formula	functional	remark	Young's modulus [GPa]
amorphous Mg-O-N (N/(N+O) = 0.85)	ML-r2SCAN+rVV10	a learned potential made the glass	105